Machine-learning estimates for materials that may not exist (not calculations)

## rhombohedral HfCu4As6C12O22 (R-3m)
ML-HSE results
estimated band-gap energy: 2.8 eV